Properties predicted by machine learning for known or invented materials:

[ML-hybrid DFT (HSE06)] Cl₆RbVY (space group P3̄1c), Sr-on-Rb substitution (Sr_Rb) (remark: further charges may be stable): acceptor ionization energy (0/-) = 4.18 eV
[ML-r²SCAN with HSE06 band edges] Ca2LaNbO6 (space group R3), W on Nb's site (remark: further charges may be stable): acceptor ionization energy (0/-) = 4.54 eV
[ML-DD-RSH-CAM] Bi₂O₆ZnZr (space group R3), Cl-on-O substitution (Cl_O) (remark: further charges may be stable): acceptor ionization energy (0/-) = 4.14 eV
[ML-r²SCAN+rVV10 with HSE06 band edges] CdTe (space group F4̄3m), N-on-Te substitution (N_Te) (remark: further charges may be stable): acceptor ionization energy (0/-) = 0.06 eV
[ML-r²SCAN with HSE06 band edges] CuDy3GeSe7 (space group P63), iron substituting for dysprosium (remark: further charges may be stable; 4f levels left out): acceptor ionization energy (0/-) = 0.85 eV
[ML-hybrid DFT (HSE06)] AgBaBr₃ (space group C2/m), Br vacancy (V_Br) (remark: further charges may be stable): acceptor ionization energy (0/-) = 2.81 eV
[ML-hybrid DFT (HSE06)] GeO₂ (space group Pbcn), C-on-O substitution (C_O) (remark: further charges may be stable): acceptor ionization energy (0/-) = 3.06 eV
[ML-r²SCAN with HSE06 band edges] Al₄O₈Ti (space group C2/m), N-on-O substitution (N_O) (remark: further charges may be stable): acceptor ionization energy (0/-) = 1.91 eV
[ML-hybrid DFT (HSE06)] O₄VY (space group Cmcm), Co-on-Y substitution (Co_Y) (remark: further charges may be stable): acceptor ionization energy (0/-) = 1.95 eV
[ML-hybrid DFT (HSE06)] CdCu₂S₄Sn (space group I4̄2m), Li-on-Cd substitution (Li_Cd) (remark: further charges may be stable): acceptor ionization energy (0/-) = 0.06 eV
[ML-r²SCAN with HSE06 band edges] Be5ZnO6 (space group C2/m), Li on Zn's site (remark: further charges may be stable): acceptor ionization energy (0/-) = 1.03 eV
[ML-r²SCAN+rVV10 with HSE06 band edges] YMgInTe3 (space group Cmcm), In vacancy (remark: further charges may be stable): acceptor ionization energy (0/-) = 0.03 eV
[ML-hybrid DFT (HSE06)] AlN (space group P63mc), Cr on Al's site (remark: further charges may be stable): acceptor ionization energy (0/-) = 3.69 eV
[ML-r²SCAN with HSE06 band edges] Cs6CdCl8 (space group Fm-3m), Pd on Cd's site (remark: further charges may be stable): acceptor ionization energy (0/-) = 3.77 eV
[ML-hybrid DFT (HSE06)] Ga(IO3)3 (space group P63), C on O's site (remark: further charges may be stable): acceptor ionization energy (0/-) = 3.44 eV
[ML-r²SCAN with HSE06 band edges] Ga₂GeO₅ (space group Cmcm), vanadium-on-Ga substitution (remark: further charges may be stable): acceptor ionization energy (0/-) = 4.45 eV